Machine-learning estimates for known or invented materials (not calculations):

With ML-HSE06, we obtain for TlYTe2 [R-3m] an estimated electronic band gap of 0.99 eV.